Rough figures, taken from calculations and perturbed at random

crystal; space group; system; method; remark; result
α-Al2O3; -; V_O defect paired with C at a site normally held by Al at nearest-neighbour distance; approximate HSE06; "C_Al–v_O(-1) can rearrange into a lower defect; C_Al–v_O can rearrange into a lower defect"; transition level above valence band (+1/-1) 3.68 eV
diamond cubic Si; -; As_Si-As_Si pair; approximate HSE06; -; charge-conserving binding energy for As_Si(+1) + As_Si(+1) → As_Si–As_Si(+2) -1.12 eV
monoclinic HfO2; -; nearest-neighbour configuration of the Ti_Hf substitutional defect and the C_O substitutional defect; approximate HSE06; C_O–Ti_Hf(+6) may not be converged; (+6/+4) level measured from the valence band maximum 2.19 eV
4H-SiC; -; Al on the Si sublattice immediately neighbouring the V_C defect; approximate HSE06; -; transition level above valence band (-1/-2) 3.24 eV
monoclinic ZrO2; P21/c; Ca on Zr's site next to Mg on Zr's site; approximate HSE06; the host may rearrange around Ca_Zr–Mg_Zr(-2); transition level above valence band (-2/-4) 2.22 eV
alpha-quartz SiO2; -; C_O-S_O pair; approximate HSE06; the host may rearrange around C_O–S_O(+2); reaction energy gain for C_O(+2) + S_O(0) → C_O–S_O(+2) 1.88 eV
β-Ga2O3; -; Si_Ga-Sn_Ga complex; approximate HSE06; -; binding energy (positive if they attract) (between neutral defects) -0.23 eV
wurtzite GaN; P63mc; Be occupying one Ga site as a nearest neighbour of a single F interstitial; approximate HSE06; "Be_Ga–F_i can rearrange into a lower defect; F_i can rearrange into a lower defect"; binding energy of the pair in charge state -1 1.32 eV
cubic diamond (C); -; B substituting for C next to Mg substituting for C; approximate HSE06; -; energy lowering upon pairing, B_C(-1) + Mg_C(-1) → B_C–Mg_C(-2) -1.35 eV
hexagonal La2O3; -; F_O-N_O complex; approximate HSE06; "F_O–N_O(+3) has rearranged away from the named sites; the host may rearrange around F_O–N_O(+3); the host may rearrange around N_O(+2)"; binding energy (positive if they attract) (F_O(+1) + N_O(+2) → F_O–N_O(+3)) 0.22 eV
rhombohedral perovskite LaAlO3; -; F_O-N_O complex; approximate HSE06; -; energy released by the reaction F_O(+1) + N_O(-1) → F_O–N_O(0) 0.3 eV
2H-MoS2; P63/mmc; nearest-neighbour pair of Nb occupying one Mo site and a single P atom replacing S; approximate HSE06; -; binding energy (positive if they attract) (Nb_Mo(-1) + P_S(-1) → Nb_Mo–P_S(-2)) -0.93 eV
litharge-type SnO; -; nearest-neighbor pair of an Y_Sn substitution and a F atom occupying an O site; approximate HSE06; "F_O–Y_Sn(+2) has rearranged away from the named sites; F_O–Y_Sn(0) has rearranged away from the named sites"; thermodynamic charge transition level (+2/0) from the valence band 0.39 eV
bixbyite In2O3; Ia-3; Zn substituting for In; approximate HSE06; the host may rearrange around Zn_In(+1); +1/0 thermodynamic level below the CBM 1.71 eV
InGaZnO4; P2/m; vacant O site next to a V_O vacancy, an ordered alloy; approximate HSE06; v_O–v_O(+4) may not be converged; binding energy (Fermi level at mid-gap) -0.53 eV
quartz-type GeO2; -; Si replacing a Ge atom next to an Y_Ge substitution; approximate HSE06; "Si_Ge–Y_Ge can rearrange into a lower defect; the host may rearrange around Si_Ge–Y_Ge(+1); Y_Ge can rearrange into a lower defect; the host may rearrange around Y_Ge(+1)"; binding energy associated with Si_Ge(0) + Y_Ge(+1) → Si_Ge–Y_Ge(+1) 0.39 eV
Hf0.5Zr0.5O2 in hafnia's polar orthorhombic form, with Hf and Zr in alternate (001) planes; -; Al_Zr-F_O complex; approximate HSE06; -; binding energy (attraction positive) for Al_Zr(-1) + F_O(0) → Al_Zr–F_O(-1) 0.1 eV
zinc-blende GaAs; F-43m; Se_As substitution beside gallium replacing an arsenic atom; approximate HSE06; -; fixed-charge binding energy (q = +1) -0.15 eV
wurtzite AlN; P63mc; Y_Al substitutional defect paired with the Hf-on-Al substitution at nearest-neighbour distance; approximate HSE06; -; complex binding energy, Hf_Al(+1) + Y_Al(0) → Hf_Al–Y_Al(+1) -0.39 eV